Estimated by a model fitted to DFT

We ran surrogate DFT-HSE06 on Al on Si's site next to interstitial vanadium (V, which isn't a vacancy) in diamond cubic Si (Fd-3m) (remark: shallow levels aren't counted) and found that its (+/0) CTL below the CBM is 0.26 eV.
When Ge on Al's site next to Li on Al's site in alpha-Al2O3 (R-3c) is calculated with ML-DFT-HSE06 (remark: shallow levels aren't counted), the (−/3−) CTL below the CBM is 1.59 eV.
When a Sn atom occupying a Ge lattice site neighboring an As atom occupying a Ge lattice site (Sn_Ge–As_Ge) in alpha-quartz GeO2 (P3_121, no. 152) is calculated with estimated DFT-HSE06, the E_bind for neutral defects (energy released on pairing) is 0.23 eV.
We ran ML-predicted DFT-HSE06 on a Re atom occupying a Ca lattice site neighboring a C atom occupying a F lattice site (Re_Ca–C_F) in α-CaF2 and found that its E_bind for neutral defects (energy released on pairing) is 4.62 eV.
We ran ML-predicted DFT-r2SCAN on interstitial N (N_i) diffusion in SiO2 (P3_221, no. 154) (α-quartz, q=0) and found that its migration barrier is 1.35 eV.
When a Te atom occupying an O lattice site neighboring a P atom occupying an O lattice site (Te_O–P_O) in bixbyite In2O3 is calculated with surrogate DFT-HSE06, the E_bind for P_O′ + Te_O× -> (P_O-Te_O)′ (energy released on pairing) is 0.34 eV.
We ran surrogate DFT-HSE06 on a Zn atom occupying a Si lattice site neighboring a Sc atom occupying a Si lattice site (Zn_Si–Sc_Si) in zinc blende Si0.5Ge0.5 (alloy with ordered site occupancy) and found that its E_bind for neutral defects (energy released on pairing) is 0.19 eV.
We ran ML-estimated DFT-HSE06 on a Be vacancy neighboring a Cu atom occupying a Be lattice site (V_Be–Cu_Be) in wurtzite BeO (P6_3mc, no. 186) and found that its E_bind for neutral defects (energy released on pairing) is 0.95 eV.
We ran ML-estimated DFT-HSE06 on a Na interstitial defect neighboring a Co interstitial defect (Na_i–Co_i) in hexagonal La2O3 and found that its E_bind for Co_i• + Na_i• -> (Co_i-Na_i)•• (energy released on pairing) is 0.03 eV.
When Sn on La's site next to Zr on La's site in rhombohedral LaAlO3 (R-3c) is calculated with estimated DFT-HSE06, the E_bind for Sn_La′ + Zr_La× -> (Sn_La-Zr_La)′ (energy released on pairing) is 0.22 eV.
When Br on O's site next to Se on O's site in monoclinic HfO2 (P21/c) is calculated with estimated DFT-HSE06, the E_bind for Br_O••• + Se_O•••• -> (Br_O-Se_O)••••••• (energy released on pairing) is -0.71 eV.
We ran ML-DFT-HSE06 on a Ga self-interstitial neighboring a F atom occupying a N lattice site (Ga_i–F_N) in alpha-GaN and found that its E_bind for EF at midgap (energy released on pairing) is -0.5 eV.